# Surrogate-model predictions for known or invented materials (not calculations)

ML-DFT (r2SCAN) predicts that the (101) surface plane of AlHIO2F3 [P2_12_12_1] has an IP of 7.84 eV.
ML-HSE06+SOC predicts that Sn0.03125Si0.96875/Ge0.375Si0.625, strained to Si (110) (remark: this method failed a lab check) has a conduction-band offset (Si0.625Ge0.375 minus Si0.96875Sn0.03125) of 0.12 eV.
ML-r2SCAN+rVV10 with HSE06 band edges predicts that single-layer Bi2Se3 supported on AuIn2 (111) (remark: this method failed a lab check) has a Schottky barrier height for electrons of -0.85 eV.
ML-DFT (r2SCAN) gives the (201) surface plane of lithium vanadyl silicate [P-4] a surface energy σ of 0.86 J/m^2.
ML-DFT (r2SCAN) gives La12Ni6Ag [Im-3] a shear modulus of elasticity of 11.5 GPa.
ML-DFT (r2SCAN) predicts that SnHf6N3 [P21/m] has an incompressibility of 165 GPa.
ML-hybrid DFT (HSE06) predicts that Al4GaAs5 [Imm2] has an ε_inf of 8.6.
ML-DFT (r2SCAN) gives Sr2Sc2B4O11 [C2/c] (for T = 300 K) an isotopically pure lattice thermal conductivity of 2.00 W m-1 K-1.
ML-r2SCAN+U predicts that MgCdSrF6 [P312] has a shear modulus of elasticity of 25.3 GPa.
ML-r2SCAN+rVV10 predicts that RuAl (110) on top of CrB-type VB (101) (remark: this method failed a lab check) has an interface separation energy of 4.45 J/m^2.
ML-DFT (r2SCAN) predicts that the (021) surface plane of Pt3Ta2 [Cmcm] has a WF of 4.72 eV.
ML-HSEsol gives AlBeCd2Si2As5Se [P1] (remark: without LO-TO splitting) a highest-frequency Γ mode without LO–TO splitting of 492 cm^-1.
ML-DFT (r2SCAN) gives the Rh–Nb antisite pair in GaRhMnNb [F-43m] (charge: 0) an antisite pair formation energy (nearby sites) of 0.79 eV.
ML-DFT (r2SCAN) predicts that the (111) surface plane of Co6ScTi [Fm-3m] has a surface energy σ of 2.05 J/m^2.
ML-HSE06+SOC predicts that GaSb0.75As0.25/Hg0.5Zn0.1875Cd0.3125Se, strained to GaAs0.0625Sb0.9375 (001) (remark: this method failed a lab check) has a valence-band offset (GaAs0.25Sb0.75 minus Hg0.5Zn0.1875Cd0.3125Se) of 0.90 eV.
ML-r2SCAN+U gives KRbCu3SbF11 [P1] a formation energy per atom of -2.30 eV atom⁻¹.